Output of a DFT surrogate for real and hypothetical materials:

[ML-r²SCAN and r²SCAN+rVV10] TlTbS₂ (space group R3̄m): total (electronic + ionic) dielectric constant = 22